Values estimated by a neural network (not calculations)

According to ML-r²SCAN, the calcium lithium fluoride CaLi₃F₉ (Amm2, #38) has a m_e* of 3.5 m0. At the ML-r²SCAN+rVV10 level, the strontium protactinium phosphide Sr₂PaP₃ (C2/c, #15) shows a m_e* of 1.13 m0.